Surrogate-model predictions

ML-r2SCAN+rVV10 predicts that a Ru(10-10)/CoSn(0001) junction has a work of separation per unit area of 4.63 J/m2.